Approximate values from a learned model for known or invented materials

compound & symmetry & system & functional & remark & ionization potential [eV] \\
\hline
KSrP & P4/nmm & (001) surface & ML-r2SCAN & - & 2.3 \\
SnSr4N4 & P21/c, no. 14 & (1 1 -1) facet & ML-r2SCAN & - & 2.5 \\
ErRbS2 & R-3m, no. 166 & (10-14) facet & ML-r2SCAN & 4f levels left out & 4.7 \\
NbScCa2O6 & C2/m, no. 12 & (0 1 0) facet & ML-r2SCAN & - & 5.8 \\
CoTaO4 & P2/c & (11-1) surface & ML-r2SCAN & - & 6.6 \\
SnMgK2 & P63/mmc, no. 194 & (10-10) facet & ML-r2SCAN+rVV10 & - & 2.2 \\
CuNP3 & C222, no. 21 & (0 1 0) facet & ML-r2SCAN & - & 5.0 \\
K3Mg2Cl7 & I4/mmm & (111) surface & ML-r2SCAN+D4 & - & 6.7 \\
CdCuO2 & R-3m & (10-14) surface & ML-r2SCAN+U & - & 4.9 \\
HfCeSe4O16 & P-3m1, no. 164 & (0001) facet & ML-r2SCAN+rVV10 & - & 9.0 \\
PbBi2Ti3O12Te & P4/n, no. 85 & (0 0 1) facet & ML-r2SCAN & - & 5.8 \\
MgGa2O2(PO4) & C2/c & (11-2) surface & ML-r2SCAN & - & 6.1 \\
HfOS & P4/nmm, no. 129 & (0 0 1) facet & ML-r2SCAN+rVV10 & - & 7.0 \\
Ca12SiC23 & Pm, no. 6 & (0 0 1) facet & ML-r2SCAN+rVV10 & - & 3.2 \\
SnAgKSe2 & Pnma, no. 62 & (0 0 1) facet & ML-r2SCAN+rVV10 & - & 4.1 \\
ScCuCaTe2Se & Cmcm, no. 63 & (3 1 2) facet & ML-r2SCAN & - & 4.9 \\
Sc2In4O9 & C2/m, no. 12 & (1 0 0) facet & ML-r2SCAN & - & 6.4 \\
Na2Mg2AlAs3O12 & C2, no. 5 & (1 0 0) facet & ML-r2SCAN & - & 6.8 \\
RbB3O5 & P212121, no. 19 & (1 1 0) facet & ML-r2SCAN & - & 5.4 \\
Bi24SnGeO40 & P23 & (211) surface & ML-r2SCAN & - & 5.3 \\
InP & P212121, no. 19 & (0 1 1) facet & ML-r2SCAN+rVV10 & - & 5.4 \\
Tc4Al6La6Pb9O35 & Immm, no. 71 & (1 0 1) facet & ML-r2SCAN & - & 4.0 \\
C14H30N8O4Pt & P-1, no. 2 & (1 0 0) facet & ML-r2SCAN+rVV10 & - & 4.9 \\
Li2GeTe3 & Cmc21 & (310) surface & ML-r2SCAN+rVV10 & - & 5.4 \\